Calculated results with some random noise added

Calculations on the Zr_Hf substitutional defect directly beside F occupying one O site in ferroelectric orthorhombic HfO2 with approximate HSE06 (remark: some electrons of F_O–Zr_Hf(-3) may be the host's own) yield a ε(0/-3) above the valence band maximum of 6.05 eV.
With approximate HSE06, we obtain for the nearest-neighbour configuration of C substituting for Al and the C_Al substitutional defect in α-Al2O3 an energy of the +3/+2 transition above the valence band top of 0.35 eV.
Calculations on a vacancy of O next to interstitial H in monoclinic ZrO2 with approximate HSE06 (remark: the atom fills the vacancy) yield a thermodynamic +1/0 level above the valence band of 4.93 eV.
Calculations on La at a site normally held by Zr and Y substituting for Hf on neighbouring sites in Hf0.5Zr0.5O2 in hafnia's polar orthorhombic form, with Hf and Zr in alternate (001) planes with approximate HSE06 (remark: the host may rearrange around La_Zr–Y_Hf(+1)) yield a +1/0 level, VBM-referenced of 0.72 eV.
With approximate HSE06, we obtain for Bi occupying one Si site immediately neighbouring the Bi-on-Si substitution in silicon a thermodynamic +1/0 level above the valence band of 0.66 eV.